Estimates, from a fitted model

For each compound: ML-estimated atomic volume [Å³]; ML-estimated microhardness [gigapascals]; ML-estimated characteristic Debye temperature [K]
K3Cr2ScS11 24 1.89 250
Sc2OsC2 12.9 12.4 440
YbMn2S5 19.5 3.29 290
Ba6La2Si4O17 15.7 5.6 370
K3MoAs3NO9 17.0 1.52 260
AgBi2RuO6 (P21/c, No. 14) 13.9 4.13 250
LiTl4CrH4O10 12.0 2.33 250
CdO0.8S0.2 15.1 2.54 280
I2P4 30 2.14 180
Nd2Co2Se2O3 16.3 4.67 280
BiCuAsO 18.8 2.45 190
ZrZnO3 (Pnma) 11.4 9.2 540
As3Pb4.5Ge0.5ClO12 15.6 2.44 250
Nd0.05Ce1.95SbO2 22 5.1 270
BaYSn4N7 14.4 10.4 430
SrBaB5Li2BrO10 12.2 4.66 430
Y2ScFeO6 11.9 9.6 540
KSn2 35 1.19 180
Nd2Au5Br21 (P41212, No. 92) 33 0.82 110
CsNbCu2Ca4 35 1.21 160
Mn2H4B5TeNCl 13.1 3.33 330
SiNiTe 18.2 6.3 310
Ba2HfS6 25 2.43 240
SrCaGaSiN 21 5.4 380